A machine-learned model estimated all of the following values to approximate the stated functional; they are not calculations or measurements. Some random noise has been added.

The surrogate HSE06 value of the association energy (energy released on pairing, with all species neutral) for the C_O substitutional defect next to a single Ru interstitial in ZrSiO4 (I41/amd) is 5.14 eV.
In the case of the Li_i defect paired with an interstitial W atom at nearest-neighbour distance in CeO2, the binding energy (energy released when two neutral defects form a neutral pair) from surrogate HSE06 is 1.0 eV.
Checked the surrogate r2SCAN relaxed interfacial work of separation for the Re(0001)/ζ-Fe2N-type Mo2C(111) stack with a sheet density of 6.1e14 H atoms per cm² between the layers (remark: not checked against measurements) and got 2.9 J/m2.
Within the surrogate HSE06 approximation, the binding energy (energy released when two neutral defects form a neutral pair) for a single Cr interstitial as a nearest neighbour of Hf on a host lattice site in Si (Fd-3m) takes the value 1.5 eV.
For an overlayer of Ag(111) on Si-ended V3Si(111) (A15 structure) with 3.5 atoms/nm² of Cl at the buried interface (remark: not checked against measurements), the relaxed interfacial work of separation at the surrogate r2SCAN level of theory is about 0.0 J/m2.
For an interstitial Na atom held at a cluster of two Bi substituted next to a vacancy in Ge (remark: all defects neutral), surrogate HSE06 gives the binding energy of the added interstitial as 0.7 eV.
The surrogate r2SCAN+rVV10 number for the relaxed separation work of In(101) deposited over a sheet density of 1.1e15 Cl atoms per cm² on Nb-ended Nb2AlC(0001) (211 MAX structure) (remark: this method has passed no lab check, and failed one on pairs that react) is about 0.3 J/m2.
